# Approximate values from a learned model for real and hypothetical materials (not simulated directly)

Q: What does ML-r2SCAN with HSE06 band edges give for the TiNi/InGaP₂(001) metal-semiconductor junction (remark: this method failed a lab check)?
A: The Schottky barrier Φn is 0.69 eV.

Task: estimate the ML-DFT-r2SCAN result for Bi₄Y₂Zn(001) (space group P4̄m2, #115).
Answer: work function 4.58 eV

Q: What does ML-DFT-HSE06 give for Al at the Mg position (AlMg) in Ca₃MgO₄ (space group Cmmm, #65) (remark: further charges may be stable)?
A: The ε(1+/0) − Ev is 5.14 eV.

Task: estimate the ML-r2SCAN+rVV10 with HSE06 band edges result for Fm-3m NaBr(100) on Fd-3m CoCr2O4(111).
Answer: valence band discontinuity ΔEv (positive if higher in NaBr) -1.56 eV

Task: estimate the ML-r2SCAN+rVV10 with HSE06 band edges result for a film of Ca(111) on Bi₂O₃(1̄01).
Answer: Schottky barrier Φn 0.88 eV

Task: estimate the ML-r2SCAN+U result for C₂Co₃CrGeO₁₁ (space group P2₁, #4).
Answer: enthalpy of formation -1.60 eV/atom

Q: What does ML-r2SCAN+rVV10 give for NaV2Si4S2 (space group C2/m)?
A: The estimated band gap Eg is 0.00 eV.

Task: estimate the ML-r2SCAN+rVV10 result for monolayer GaSe on TiTe2.
Answer: unrelaxed work of adhesion 0.25 J m-2

Q: What does ML-HSE06 + SOC give for the Ga₀.₁₈₇₅Al₀.₈₁₂₅Sb/Al₀.₂₅In₀.₇₅P interface, (001) orientation, at the in-plane lattice constant of AlAs₀.₃₁₂₅Sb₀.₆₈₇₅ (remark: this method failed a lab check)?
A: The conduction band discontinuity ΔEc (positive if higher in In₀.₇₅Al₀.₂₅P) is -0.51 eV.

Task: estimate the ML-DFT-r2SCAN result for Au₆MgPd₁₈Pt₂(111) (space group Cmmm, #65).
Answer: CO adsorption energy using the regularized-restored SCAN (r²SCAN) functional -2.20 eV

Task: estimate the ML-DFT-PBEsol result for AuSbTi₆(303̄1) (space group P6̄m2, #187).
Answer: E_surf 1.95 J m-2

Task: estimate the ML-r2SCAN with HSE06 band edges result for F on O's site in Zr2WO4(PO4)2 (space group Pbcn) (remark: further charges may be stable).
Answer: ε(1+/0) − Ev 3.94 eV

Q: What does ML-DFT-r2SCAN give for YScCu2Ga2 (space group Pmma)?
A: The G is 56 GPa.

Task: estimate the ML-r2SCAN+rVV10 result for Ca6Ho2TeP2Se13 (space group C2/m).
Answer: G 18.8 GPa

Q: What does ML-HSE06 + SOC give for In0.625Al0.25Ga0.125As/In0.1875Al0.75Ga0.0625As0.625Sb0.375 on InP(001) (remark: this method failed a lab check)?
A: The conduction band discontinuity ΔEc (positive if higher in In₀.₁₈₇₅Al₀.₇₅Ga₀.₀₆₂₅As₀.₆₂₅Sb₀.₃₇₅) is 0.79 eV.

Q: What does ML-DFT-r2SCAN give for the (101) surface of CaAcFeNbN4 (space group P-421m)?
A: The work function is 2.70 eV.

Task: estimate the ML-DFT-r2SCAN result for B₂₀C₆W₃ (space group R3̄m, #166).
Answer: enthalpy of formation -0.11 eV/atom

Task: estimate the ML-DFT-HSE06 result for amorphous Si51Ge40Se9 (remark: a learned potential made the glass).
Answer: estimated bandgap energy with band tails omitted 1.81 eV

Task: estimate the ML-DFT-r2SCAN result for the (Au_Zn + Zn_Au) defect complex in AuZn₂ (space group Fm3̄m, #225) (charge: 0).
Answer: E_f (close antisite pair) 0.48 eV

Q: What does an ML model of a dielectric-dependent hybrid + SOC give for the Ca₀.₅Sr₀.₅TiO₃/LaScO₃ interface, (001) orientation, at the in-plane lattice constant of AgNb₀.₇₅Sb₀.₂₅O₃ (remark: this method failed a lab check)?
A: The conduction band discontinuity ΔEc (positive if higher in LaScO₃) is 2.52 eV.

Q: What does ML-r2SCAN+rVV10 give for a film of W(110) on TaN-ended ε-TaN-structured TaN(112̄1) (remark: this method failed a lab check)?
A: The work of separation is 4.02 J m-2.

Q: What does ML-r2SCAN+rVV10 give for amorphous Si38Sn37B25 oxide (remark: a learned potential made the glass)?
A: The elastic modulus (E) is 65 GPa.

Task: estimate the ML-DFT-r2SCAN result for a neutral Ag vacancy defect (VAg) in Ag₅Ca₆Zn (space group Cmmm, #65) (silver chemical potential at its upper limit).
Answer: formation enthalpy 0.69 eV

Q: What does ML-DFT-r2SCAN give for AlIrTe₂ (space group I4/mmm, #139)?
A: The unscreened plasma frequency is 2.39 eV.

Q: What does ML-r2SCAN+rVV10 give for melt-quenched amorphous Al₂O₃–Y₂O₃–ZrO₂ (54 mol% Al₂O₃, 23 mol% Y₂O₃, 23 mol% ZrO₂) (remark: a learned potential made the glass)?
A: The dens. is 4.10 g/cm³.

Q: What does an ML model of the study of adsorption in HSE06+D4 (starting from r2SCAN's structures) give for the (01-15) surface of Al2Zn2Co3Sn2Pt2 (space group R-3m)?
A: The energy of adsorption of sulfur from D4-corrected HSE06 is -1.80 eV.

Q: What does ML-DFT-PBEsol give for AgO₆Pt₃ (space group Cmmm, #65)?
A: The electron-phonon resistivity at 300 K is 19.4 micro-ohm cm.

Q: What does ML-DFT-r2SCAN give for Ca on amorphous Al2O3 with 2 O/nm² between them (remark: a learned potential made the glass; this method failed a lab check)?
A: The effective work function (EWF) is 3.21 eV.

Q: What does ML-HSE06 + SOC give for In0.875Al0.125As0.5625P0.4375/AlP0.3125Sb0.6875 on InP(001) (remark: this method failed a lab check)?
A: The conduction band discontinuity ΔEc (positive if higher in AlP₀.₃₁₂₅Sb₀.₆₈₇₅) is 0.61 eV.

Q: What does ML-r2SCAN with HSE06 band edges give for Si at the Ga position (SiGa) in ordered Ga₀.₇₅Al₀.₂₅N (space group Pm, #6) (at the allowed chemical potentials that minimize its formation energy) (remark: further charges may be stable)?
A: The defect formation energy E^f for a mid-gap Fermi level is -0.55 eV.

Q: What does ML-HSE06 + SOC give for the Zn₀.₅Cd₀.₅S₀.₃₇₅Se₀.₆₂₅/In₀.₁₈₇₅Al₀.₀₆₂₅Ga₀.₇₅P interface, (001) orientation, at the in-plane lattice constant of GaAs (remark: this method failed a lab check)?
A: The conduction band discontinuity ΔEc (positive if higher in In₀.₁₈₇₅Al₀.₀₆₂₅Ga₀.₇₅P) is 0.53 eV.

Q: What does ML-r2SCAN+rVV10 give for Cu10In3 (space group P63/m)?
A: The K0 is 136 GPa.